Approximate values from a learned model for real and hypothetical materials

Compound  Space group  System  Method  Ionization energy [eV]
cubic Fr3SbSe3  P2_13, #198  (100) face  ML-r2SCAN  3.74
orthorhombic Fr6Te2Se  Immm, #71  (010) face  ML-r2SCAN+rVV10  2.93